# ML estimates for known or invented materials (not calculations)

1. Li2VSiS5 in P4/nmm: ML-r²SCAN+U and HSE06 electronic permittivity 5.1
2. Pr4Ge2Cl5 in Immm: ML-r²SCAN phonon-limited resistivity at 300 K 92 μΩ cm
3. Ba2Au3Sn in Pmm2, (150) slab: ML-r²SCAN work function 3.0 eV
4. Mg5Te4S in I-4m2: ML-r²SCAN mean lattice thermal conductivity with one isotope of each element at 300 K by the Boltzmann equation in r2SCAN 8 W/(m K)
5. Sr2AcAl3Sn2O12 in I41/acd: ML-HSE estimated band gap 5.0 eV
6. Hf3Zr10PtAu in R3m: ML-r²SCAN bulk modulus 110 GPa
7. Na7Hf6F31 in R-3: ML-r²SCAN hole mass 22 m_e
8. zirconium strontium oxide glass (Zr0.9Sr0.1O1.9): ML-r²SCAN (remark: a learned potential made the glass) static dielectric constant 23
9. KBr(001) with a Ni(001) overlayer: ML-r²SCAN+rVV10 (remark: this method failed a lab check) work of separation 0.6 J/m²
10. P212121 BaSiO3(001) on Pm-3n Nb3Te(110): ML-r²SCAN+rVV10 (remark: this method failed a lab check) work of separation 1.5 J/m²
11. Au5WAs2 in P-4m2, (101) surface: ML-r²SCAN surface energy 0.6 J/m2
12. IrAu8 in I4/mmm, (100) slab: ML-r²SCAN work function 5.1 eV